{"compound": "C1 O4 Sn1", "space_group": "Cmmm, orthorhombic", "system": "Co_Sn center", "method": "an ML model of the study of a defect (r²SCAN, against HSE06's band edges, with one trapped carrier's self-interaction removed)", "remark": "further charges may be stable", "defect's formation energy in mid-gap, under the growth that favours it [eV]": 1.41}
{"compound": "(10-10) Ga1 Pd1 Zr1 surface", "space_group": "P-6m2, hexagonal", "method": "ML-r2SCAN meta-GGA", "surface energy [J/m2]": 1.95}
{"compound": "Be13 Mg3 N11", "space_group": "Cmcm, orthorhombic", "method": "ML-r2SCAN meta-GGA", "bulk modulus [GPa]": 196}
{"compound": "P63mc BeO(10-10) on Cmcm CsCuO(010), fit 3", "method": "ML-r²SCAN+rVV10 with HSE06 band edges", "valence offset (film less substrate) [eV]": -4.64}